Rough figures, taken from calculations and perturbed at random

approximate HSE06 run on α-Al2O3, missing O atom beside a C atom occupying an O site finished: transition level above valence band (+1/0) = 3.81 eV